Learned estimates of DFT results:

[ML-r2SCAN with HSE06 band edges] ZnAlPSe (R3m), Au on Zn's site (remark: further charges may be stable): acceptor ionization energy (0/-1) = 1.01 eV
[ML-r2SCAN with HSE06 band edges] tin(IV) selenite (Pa3̄, No. 205), interstitial H (remark: further charges may be stable): acceptor ionization energy (0/-1) = 3.81 eV
[ML-DFT-HSE06] sodium selenide (Fm3̄m, No. 225), Se-site N (remark: further charges may be stable): acceptor ionization energy (0/-1) = 2.46 eV
[ML-DFT-HSE06] ZrTiSn6O16 (Cmcm), Zr on Sn's site (remark: further charges may be stable): acceptor ionization energy (0/-1) = 3.76 eV
[ML-DD-RSH-CAM] BiScTe₃ (R3m, No. 160), Sc-site Mg (remark: further charges may be stable): acceptor ionization energy (0/-1) = 0.00 eV
[ML-DFT-HSE06] CHf₂N₄ (P3̄m1, No. 164), Hf-site Al (remark: further charges may be stable): acceptor ionization energy (0/-1) = 0.29 eV
[ML-DFT-HSE06] Cs₃O₈P₂Y (P2₁, No. 4), Y-site vanadium (remark: further charges may be stable): acceptor ionization energy (0/-1) = 4.14 eV
[ML-r2SCAN with HSE06 band edges] HO₈P₂RbZn₂ (P1̄, No. 2), O-site F (remark: further charges may be stable): acceptor ionization energy (0/-1) = 4.00 eV
[ML-DFT-r2SCAN] gallium oxide (C2/m, No. 12), O-site N (remark: further charges may be stable): acceptor ionization energy (0/-1) = 2.90 eV
[ML-DFT-HSE06] Ge₇Se₈Sn (R3m, No. 160), Ge vacancy defect (remark: further charges may be stable): acceptor ionization energy (0/-1) = 0.01 eV
[ML-DFT-HSE06] copper scandium oxide (P6₃/mmc, No. 194), interstitial H (remark: further charges may be stable): acceptor ionization energy (0/-1) = 2.05 eV
[ML-r2SCAN with HSE06 band edges] C6H6CrN4S2 (P212121), interstitial N (remark: further charges may be stable): acceptor ionization energy (0/-1) = 1.72 eV
[ML-r2SCAN+rVV10 with HSE06 band edges] AlFN₂O₆ (Cmcm, No. 63), Al vacancy defect (remark: further charges may be stable): acceptor ionization energy (0/-1) = 2.23 eV
[ML-r2SCAN with HSE06 band edges] C₆H₁₂CuN₂O₄ (P2₁/c, No. 14), C antisite on the Cu site (remark: further charges may be stable): acceptor ionization energy (0/-1) = 3.62 eV
[ML-r2SCAN with HSE06 band edges] Al₅C₃N (P6₃/mmc, No. 194), C interstitial (remark: further charges may be stable): acceptor ionization energy (0/-1) = 1.60 eV